Estimates from a network trained on simulations:

ML-r2SCAN meta-GGA run on Cs4Mn5Cu10S21 [Immm] finished: ħω_p = 1.10 eV
ML-r2SCAN, quasi-harmonic to first order run on La4PdN2 [Cmcm] finished: mean linear thermal expansion coefficient at 300 K from r2SCAN = 10.6 ×10⁻⁶ K⁻¹
ML-r2SCAN meta-GGA run on MgGe2O5 [Pnma] finished: high-frequency relative permittivity = 3.03
an ML model of a dielectric-dependent hybrid + spin-orbit coupling run on YInO3/K0.5Na0.5TaO3 heterojunction on a (001) BaHf0.25Ti0.75O3 substrate (remark: this method failed a lab check) finished: conduction band lineup (K0.5Na0.5TaO3 measured from YInO3) = -1.09 eV